Output of a DFT surrogate

Calculations on a tetragonal CuAu (001) contact on cubic CdS (110) with ML-r2SCAN+rVV10 with HSE06 band edges (remark: this method failed a lab check) yield a hole barrier of 1.90 eV.

Calculations on a cubic ZrIr3 (100) contact on tetragonal CuAlS2 (101) with ML-r2SCAN+rVV10 with HSE06 band edges (remark: this method failed a lab check) yield a hole barrier of 1.39 eV.

With ML-r2SCAN+rVV10 with HSE06 band edges, we obtain for a rhombohedral Bi (0001) contact on trigonal MgBr2 (0001) (remark: this method failed a lab check) a hole barrier of 4.07 eV.

With ML-r2SCAN+rVV10 with HSE06 band edges, we obtain for an orthorhombic ZrSi (010) contact on cubic YPtSb (110) (remark: this method failed a lab check) a hole barrier of -0.05 eV.

With ML-r2SCAN+rVV10 with HSE06 band edges, we obtain for a cubic Co2FeAl (111) contact on cubic CsPbBr3 (100) (remark: this method failed a lab check) a hole barrier of 0.58 eV.

With ML-r2SCAN+rVV10 with HSE06 band edges, we obtain for Fm-3m LaBi(100) on F-43m TiPtGe(100) (remark: this method failed a lab check) a hole barrier of 0.51 eV.

Calculations on P63/mmc TaS2(0001) on P63mc InN(10-10) with ML-r2SCAN+rVV10 with HSE06 band edges (remark: this method failed a lab check) yield a hole barrier of 0.92 eV.

With ML-r2SCAN+rVV10 with HSE06 band edges, we obtain for a rhombohedral As (0001) contact on hexagonal Li3As (0001) (remark: this method failed a lab check) a hole barrier of 0.33 eV.

Calculations on a TiSi2 (010) [Fddd] contact on tetragonal ZnGeP2 (110) with ML-r2SCAN+rVV10 with HSE06 band edges (remark: this method failed a lab check) yield a hole barrier of 0.84 eV.

Calculations on a tetragonal V5Si3 (101) contact on cubic AlP (110) with ML-r2SCAN+rVV10 with HSE06 band edges (remark: this method failed a lab check) yield a hole barrier of 1.63 eV.

Calculations on a tetragonal Ta3B2 (110) contact on trigonal SrGeTeO6 (11-20) with ML-r2SCAN+rVV10 with HSE06 band edges (remark: this method failed a lab check) yield a hole barrier of 4.32 eV.

With ML-r2SCAN+rVV10 with HSE06 band edges, we obtain for a trigonal SiTe2 (0001) contact on orthorhombic AlInN2 (100) [wurtzite (11-20)], fit 2 (remark: this method failed a lab check) a hole barrier of 1.07 eV.

With ML-r2SCAN+rVV10 with HSE06 band edges, we obtain for a tetragonal MnIr (101) contact on rhombohedral ZnSnF6 (01-12) (remark: this method failed a lab check) a hole barrier of 5.42 eV.

Calculations on a hexagonal V2AlC (0001) contact on cubic TiPtSn (100) with ML-r2SCAN+rVV10 with HSE06 band edges (remark: this method failed a lab check) yield a hole barrier of 0.41 eV.

With ML-r2SCAN+rVV10 with HSE06 band edges, we obtain for a hexagonal Dy (10-10) contact on hexagonal Mg3BN3 (10-12) (remark: this method failed a lab check; 4f levels left out) a hole barrier of 2.27 eV.

With ML-r2SCAN+rVV10 with HSE06 band edges, we obtain for Cmcm Hf3AlN(010) on Fm-3m BaTe(100) (remark: this method failed a lab check) a hole barrier of 2.02 eV.

Calculations on a monoclinic TaSb2 (001) contact on InSe (0001) [P6_3/mmc] with ML-r2SCAN+rVV10 with HSE06 band edges (remark: this method failed a lab check) yield a hole barrier of 0.80 eV.

With ML-r2SCAN+rVV10 with HSE06 band edges, we obtain for Pa-3 PdSb2(100) on P42/mnm RuIn3(001) (remark: this method failed a lab check) a hole barrier of 0.11 eV.

With ML-r2SCAN+rVV10 with HSE06 band edges, we obtain for an orthorhombic ZrSi2 (001) contact on cubic PbTiO3 (110) (remark: this method failed a lab check) a hole barrier of 2.54 eV.

With ML-r2SCAN+rVV10 with HSE06 band edges, we obtain for a cubic ZrRu (100) contact on trigonal Cs2PtC2 (10-10) (remark: this method failed a lab check) a hole barrier of 0.94 eV.

With ML-r2SCAN+rVV10 with HSE06 band edges, we obtain for a rhombohedral Bi4Se3 (0001) contact on hexagonal YInO3 (11-20) (remark: this method failed a lab check) a hole barrier of 2.46 eV.

With ML-r2SCAN+rVV10 with HSE06 band edges, we obtain for a cubic TiC (100) contact on cubic BaZrO3 (100) (remark: this method failed a lab check) a hole barrier of 2.94 eV.

With ML-r2SCAN+rVV10 with HSE06 band edges, we obtain for a cubic CoSi2 (110) contact on monoclinic SrGa4O7 (100) (remark: this method failed a lab check) a hole barrier of 3.17 eV.

Calculations on a TiSi2 (010) [Cmcm] contact on cubic ZnGa2O4 (100) with ML-r2SCAN+rVV10 with HSE06 band edges (remark: this method failed a lab check) yield a hole barrier of 3.94 eV.